Ce₂CoGe₂ (space group C2/m, no. 12) | ML-r2SCAN | E_coh per atom: 4.78 eV per atom
Al₃NiO₆ (space group R3, no. 146) | ML-r2SCAN | E_coh per atom: 5.95 eV per atom
BeRh₂SiS₆ (space group P4₂/nmc, no. 137) | ML-r2SCAN+rVV10 | E_coh per atom: 4.60 eV per atom
FeNi8Pt2 (space group C2/m) | ML-r2SCAN | E_coh per atom: 4.94 eV per atom
MgTl₂O₄ (space group Pbam, no. 55) | ML-r2SCAN | E_coh per atom: 3.81 eV per atom
Zn₇Ga₂ (space group P3̄1m, no. 162) | ML-r2SCAN | E_coh per atom: 1.71 eV per atom
Co₅P₂B (space group I4/mcm, no. 140) | ML-r2SCAN | E_coh per atom: 4.83 eV per atom
U2Al2Co9B9Ir5 (space group Pmmm) | ML-r2SCAN | E_coh per atom: 6.10 eV per atom
Ni₂SbAs (space group P6̄m2, no. 187) | ML-r2SCAN+rVV10 | E_coh per atom: 4.18 eV per atom
K9Hg5TlTe5 (space group P1) | ML-r2SCAN+rVV10 | E_coh per atom: 2.16 eV per atom
Zr₄AuC₂As (space group P4/mmm, no. 123) | ML-r2SCAN | E_coh per atom: 6.47 eV per atom
ZrSc₁₅Ni₄Pt₃ (space group P3̄1m, no. 162) | ML-r2SCAN | E_coh per atom: 4.96 eV per atom